Estimates from a network trained on simulations for real and hypothetical materials (not calculations)

With ML-PBEsol + SOC, we obtain for PaBi (Fm-3m) an electron-phonon resistivity at 300 K of 32 μΩ·cm.